# Estimates from a network trained on simulations for materials that may not exist (not simulated directly)

* PdOsF6 (R-3): ML-r2SCAN and HSE06 total (electronic + ionic) dielectric constant 5.17
* Ti4Co7Si6 (P-6, hexagonal): ML-DFT (r2SCAN) modulus of rigidity 117 GPa
* AuSb2Te (R-3m, rhombohedral), (0001) facet: ML-RPBE adsorption energy of atomic oxygen at the GGA-RPBE level 1.23 eV
* PaBeAl3C4 (Cm), at 300 K: ML-DFT (r2SCAN) κ_lat without phonon-isotope scattering 18.7 W/mK
* NbFeRuAl (C2/c, monoclinic): ML-HSE06 with spin-orbit coupling estimated electronic band gap 0.69 eV
* boric oxide (R-3, rhombohedral): ML-HSE06+D3 formation enthalpy -2.49 eV/atom
* Nd3TaO7 (P4mm, tetragonal): ML-PBEsol+U total (electronic + ionic) dielectric constant 22.1
* AlAsSb (50% Sb)/AlAsSb (62.5% Sb) heterojunction grown on GaAs(110): ML-HSE06+SOC (remark: this method failed a lab check) E_v(first layer) - E_v(second layer) -0.19 eV